- Sc2VRu5Si2 (space group P4/mbm), (221) surface: ML-RPBE H adsorption energy (RPBE) -0.93 eV
- Ag2SrZn (space group No. 62), (114) surface: an ML model of the study of adsorption in HSE06 (starting from r2SCAN's structures) energy of adsorption of HCOO from the Heyd–Scuseria–Ernzerhof (HSE06) functional -2.78 eV
- BaPtSr (space group No. 216), (311) surface: ML-DFT (r2SCAN) ΔE_H2O* (r2SCAN) -0.86 eV
- CaMg2Pd9 (space group No. 148), (40-41) surface: an ML model of the study of adsorption in HSE06 (starting from r2SCAN's structures) E_ads(Cl) from HSE06 -1.50 eV
- MnW (space group No. 65), (010) surface: an ML model of the study of adsorption in HSE06+D4 (starting from r2SCAN's structures) ΔE_ads(CO) at the HSE06-D4 level -2.42 eV
- CaGe2Ru2 (space group No. 139), (001) surface: ML-RPBE O adsorption energy (RPBE) -0.15 eV
- LaAuPt (space group I41md), (112) surface: ML-RPBE H adsorption energy (RPBE) -0.22 eV
- PdTi2V (space group No. 225), (111) surface: ML-RPBE O adsorption energy (RPBE) -2.88 eV
- Co10MnPt9 (space group No. 166), (10-14) surface: ML-RPBE H adsorption energy (RPBE) -0.39 eV
- MoO10Po2Sb2 (space group No. 15), (11-1) surface: an ML model of the study of adsorption in HSE06+D4 (starting from r2SCAN's structures) E_ads(O) from HSE06+D4 2.99 eV
- Al2BHf (space group No. 20), (101) surface: ML-DFT (r2SCAN) E_ad of H using r²SCAN -0.80 eV
- Pd3Be2 (space group P-3m1), (0001) surface: an ML model of the study of adsorption in HSE06 (starting from r2SCAN's structures) energy of adsorption of CO from the Heyd–Scuseria–Ernzerhof (HSE06) functional -1.26 eV
- TiSb4Pt3S5 (space group P213), (110) surface: ML-DFT (r2SCAN) E_ad of F using r²SCAN -0.95 eV
- La4Pt3 (space group No. 167), (01-12) surface: ML-DFT (r2SCAN) E_ad of F using r²SCAN -3.20 eV
- BiHfNb3S (space group No. 99), (001) surface: ML-BEEF-vdW, on RPBE's structures energy of adsorption E_ad of hydrogen at the BEEF-vdW level 0.38 eV
- BiN2 (space group No. 12), (11-1) surface: ML-RPBE ΔE_ads(OH) at the RPBE level 0.54 eV
- Rb2Cd3In (space group Pmma), (201) surface: ML-RPBE ΔE_ads(CO) at the RPBE level -0.10 eV
- MoO4Zr (space group No. 65), (010) surface: ML-DFT (r2SCAN) E_ad of F using r²SCAN -1.32 eV
- CuPd2Sr4 (space group No. 8), (110) surface: ML-RPBE O adsorption energy (RPBE) -1.84 eV
- GaTh2 (space group No. 140), (211) surface: ML-RPBE N adsorption energy (RPBE) -2.41 eV
- PdNb (space group P63/mmc), (10-13) surface: ML-DFT (r2SCAN) E_ad of O using r²SCAN -2.32 eV
- CoMn2Rh4V (space group No. 59), (100) surface: ML-RPBE O adsorption energy (RPBE) -0.82 eV
- AcNa2O4 (space group No. 15), (111) surface: ML-DFT (r2SCAN) E_ad of H using r²SCAN -1.46 eV
- CoFe2Pt5 (space group No. 123), (001) surface: ML-RPBE ΔE_ads(CO) at the RPBE level -1.21 eV